ML-r2SCAN predicts that the (100) surface of Nb2As3PO15 in P21 (from the bulk band edges) has a conduction band minimum below the vacuum level of 5.65 eV.
ML-HSE06 gives Cs₂F₆MnPb (110) in Fm3̄m (from the bulk band edges) a conduction band minimum below the vacuum level of 1.36 eV.
ML-r2SCAN+rVV10 gives AgGaGeP₄Si (101̄4) in R32 (from the bulk band edges) a conduction band minimum below the vacuum level of 4.35 eV.
ML-HSE06 predicts that NiO₁₅Ta₂W₃ (010) in Pbcn (from the bulk band edges) has a conduction band minimum below the vacuum level of 5.70 eV.
ML-HSE06 gives OPrSbZn (102) in P4/nmm (from the bulk band edges) (remark: 4f levels left out) a conduction band minimum below the vacuum level of 3.22 eV.
ML-HSE06 predicts that Se₄SnU₂ (100) in Pnma (from the bulk band edges) has a conduction band minimum below the vacuum level of 3.84 eV.
ML-r2SCAN predicts that CuPSe₂TeTl (111̄) in P2₁/c (from the bulk band edges) has a conduction band minimum below the vacuum level of 3.91 eV.
ML-HSE06 predicts that AlRbSe₂ (114) in I4/mcm (from the bulk band edges) has a conduction band minimum below the vacuum level of 1.67 eV.
ML-HSE06 gives the (021) surface of ZnSb2TeO8 in Cmmm (from the bulk band edges) a conduction band minimum below the vacuum level of 5.12 eV.
ML-r2SCAN+U gives the (110) surface of Cd2VO4 in Imma (from the bulk band edges) a conduction band minimum below the vacuum level of 3.71 eV.
ML-r2SCAN+rVV10 gives Ca₄MgSe₅ (0001) in R3̄m (from the bulk band edges) a conduction band minimum below the vacuum level of 2.54 eV.
ML-HSE06 gives Au₂₅Ba₈Cs₁₂Rb₅ (310) in I4/m (from the bulk band edges) a conduction band minimum below the vacuum level of 1.70 eV.